Sr$_2$Cd$_3$Pd intermetallic (Cm, no. 8)
functional: ML-r2SCAN meta-GGA
Drude plasma frequency: 3.8 eV

Sc2PtPdW4 (Amm2)
functional: ML-r2SCAN meta-GGA
Drude plasma frequency: 3.4 eV

Mn4Nb3AlFe4Ru4 (P1)
functional: ML-r2SCAN meta-GGA
Drude plasma frequency: 2.0 eV

Mg$_{17}$Cd$_{12}$AsPd$_6$ (P$\bar{4}$m2, no. 115)
functional: ML-r2SCAN meta-GGA
Drude plasma frequency: 4.8 eV

Y2Rh9B6 (P6/mmm)
functional: ML-r2SCAN meta-GGA
Drude plasma frequency: 3.8 eV

hafnium copper boride HfCuB (P$\bar{6}$2m, no. 189)
functional: ML-r2SCAN meta-GGA
Drude plasma frequency: 2.6 eV

Sc8Ru2Cs (Imm2)
functional: ML-r2SCAN meta-GGA
Drude plasma frequency: 1.5 eV

Ca4Y8Zn6In15 (R3)
functional: ML-r2SCAN meta-GGA
Drude plasma frequency: 2.5 eV

MnCo$_5$Al$_6$ intermetallic (Cmmm, no. 65)
functional: ML-r2SCAN meta-GGA
Drude plasma frequency: 3.5 eV

chromium copper germanide Cr$_2$CuGe (I4/mmm, no. 139)
functional: ML-r2SCAN meta-GGA
Drude plasma frequency: 3.2 eV

RuPd7Pt4 (P-3m1)
functional: ML-r2SCAN meta-GGA
Drude plasma frequency: 5.9 eV

strontium osmium oxide Sr$_2$OsO (P4/mmm, no. 123)
functional: ML-r²SCAN+rVV10
Drude plasma frequency: 3.9 eV